Crystal; Space group; Theory; Result
Ti3ZrTa2; P4/mmm; ML-DFT (r2SCAN); plasma frequency 4.08 eV
Ca2Y4Zn5Pd; C2/m, monoclinic; ML-DFT (r2SCAN); plasma frequency 2.58 eV
Y5Rh2Ga; I4/mcm, tetragonal; ML-DFT (r2SCAN); plasma frequency 2.29 eV
Zr4SiAs; P4/mcc; ML-DFT (r2SCAN); plasma frequency 3.32 eV
Ag2Zr3Al; C2/c; ML-DFT (r2SCAN); plasma frequency 2.69 eV
MgTaCoRh; F-43m; ML-DFT (r2SCAN); plasma frequency 3.07 eV
Ti5FePt2; P-4m2, tetragonal; ML-DFT (r2SCAN); plasma frequency 2.77 eV
PdHfTa2; P4mm, tetragonal; ML-DFT (r2SCAN); plasma frequency 5.05 eV
CrNi6Al; P4/mmm; ML-DFT (r2SCAN); plasma frequency 3.08 eV
BaY2MgSc2Ag11; P63/mmc; ML-DFT (r2SCAN); plasma frequency 3.38 eV
Fe2Co3NiTe6Pd4; Cmmm; ML-DFT (r2SCAN); plasma frequency 2.39 eV
Ba3AuY3; C2/m; ML-DFT (r2SCAN); plasma frequency 1.43 eV
ZnMg; Pnma; ML-r²SCAN+rVV10, from the Fermi surface; average plasma frequency 7.12 eV
Ta2V; P4/nmm, tetragonal; ML-DFT (r2SCAN); plasma frequency 4.58 eV
Ca3Zn2In3Au; P-3m1; ML-DFT (r2SCAN); plasma frequency 4.21 eV
Lu2PdGe2; C2/m, monoclinic; ML-DFT (r2SCAN); plasma frequency 2.86 eV
Ti4Cu3Pt2; Cm, monoclinic; ML-DFT (r2SCAN); plasma frequency 2.37 eV
HoMn4Fe8; I4/mmm, tetragonal; ML-DFT (r2SCAN); plasma frequency 2.49 eV
YCd; Pm-3m, cubic; ML-DFT (r2SCAN); plasma frequency 4.32 eV
V3As4; P21/m, monoclinic; ML-DFT (r2SCAN); plasma frequency 1.65 eV
Ca2ScIrO6; P21/c, monoclinic; ML-DFT (r2SCAN); plasma frequency 1.46 eV
MgSc6Ti3Si14; P1; ML-DFT (r2SCAN); plasma frequency 2.36 eV
Ca3La4; I4/mmm, tetragonal; ML-DFT (r2SCAN); plasma frequency 2.23 eV
K3PtAl3Si2; P4/nmm; ML-DFT (r2SCAN); plasma frequency 2.93 eV